Rough figures, taken from calculations and perturbed at random.

Our approximate PBE0 estimate of the pair binding energy (isolated defects minus complex) for (F(O)–Hᵢ)⁺² from F(O)⁺¹ + Hᵢ⁺¹ for F(O)-Hᵢ in rutile stannic oxide (P4₂/mnm) is about -0.3 eV.
For vacancy-assisted diffusion of substitutional N on O sites in tetragonal strontium titanium oxide (q = +1) (remark: The test that the top is a first-order saddle didn't settle), the approximate HSE06 hybrid DFT E_mig for 3D diffusion is about 1.38 eV.
Checked the approximate HSE06 hybrid DFT dopant segregation energy (interface minus Ge bulk) for interstitial bromine at the interface of germanium grown on (111)-oriented silicon (1.95 x 10^14 cm^-2) (remark: another sort of site lies lower) and got about 0.00 eV.
The approximate r2SCAN meta-GGA functional places the E_rel (replacing P, In₀.₅Ga₀.₅P atomic layer 3, ref. main interface site) for O substituting for P at the In₀.₅Al₀.₅P/In₀.₅Ga₀.₅P(001) heterointerface (1.55 x 10^14 cm^-2) at 0.9 eV.
This section concerns P-3m1 TiS2(0001) on I4/mmm Ba2ZrS4(001), whose conduction band offset (film relative to the substrate) in approximate r²SCAN+rVV10 with HSE06 band edges is about -0.96 eV.
When Mg_Al or Mg_In at the In₀.₅Al₀.₅As/InP(001) interface (1.43 x 10^14 cm^-2) is treated with approximate HSE06 hybrid DFT, the energy of segregation to the interface from within InP is about -0.04 eV.
Evaluating the upper-bound estimate of the three-dimensional migration energy barrier for Fe diffusing interstitially in zircon-type hafnium orthosilicate (q = 0, unpaired electrons: 2) with approximate r2SCAN meta-GGA gives 2.6 eV.
The approximate r2SCAN meta-GGA data give the GB segregation energy at the energetically preferred site for copper in cobalt at 650 K as about -0.2 eV.
Using approximate r2SCAN meta-GGA, we find that the E_mig for 3D diffusion for Cr diffusing interstitially in zinc-blende ZnTe (q = +1, unpaired electrons: 5) is 0.5 eV.
